LaIr3 in P63/mmc
functional: ML-r²SCAN
abs((N_↑ − N_↓)/(N_↑ + N_↓)) at EF: 3.7 %

triclinic Hf12Si3Ge2As4S3 in P-1
functional: ML-r²SCAN
optical reflectivity R at 650 nm: 46.1 %

CrBr3 in R-3c, (0001) surface, from the bulk band edges
functional: ML-HSE06
electron affinity χ: 4.99 eV

Pt3Al in P4/mbm
functional: ML-r²SCAN
ΘD: 303 K

monoclinic WV2O6 in C2/m
functional: ML-r2SCAN+U
spontaneous magnetization: 0.014 T

orthorhombic Sn2Gd3 in Pmm2
functional: ML-r²SCAN
volume: 29.2 Å3/atom

monoclinic ScSbSe3 in P2_1/m
functional: ML-r2SCAN+rVV10
elastic stiffness constant C66: 31.5 GPa

orthorhombic DyAgO2 in Pnma
functional: ML-r²SCAN
energy offset between the first and second valence bands: 0.002 eV

monoclinic Ga5La3SbO14 in C2
functional: ML-r2SCAN shifted to the HSE06 gap
direct optical absorption onset E_onset at 1 μm⁻¹: 2.34 eV

Cu2ZnGeTe4 in I-42m, (101) surface
functional: ML-r2SCAN+rVV10
tensile surface stress τ averaged over in-plane directions: 0.03 N/m

CaGa2NiSb4 in P3m1
functional: ML-r2SCAN+rVV10
net magnetic moment μ: 0.000 Bohr magnetons per atom

tetragonal InPt4Sr4 in I4/mmm
functional: ML-r²SCAN
resistivity × MFP, worst axis: 32.9 ×10⁻¹⁶ Ω m²